# Learned estimates of DFT results for materials that may not exist

1. Ni(001) on CaTiO3(100) (orthorhombic perovskite structure): ML-r²SCAN+rVV10 (remark: this method failed a lab check) work of separation 1.55 J/m²
2. Pd(001) coating on rock salt-type NbC(110): ML-r²SCAN+rVV10 (remark: this method failed a lab check) work of separation 4.31 J/m²
3. Zr(0001) coating on orthorhombic perovskite-type LaScO3(001): ML-r²SCAN+rVV10 (remark: this method failed a lab check) work of separation 2.17 J/m²
4. TiN(001) coating on scheelite-type HfGeO4(112): ML-r²SCAN+rVV10 (remark: this method failed a lab check) work of separation 1.86 J/m²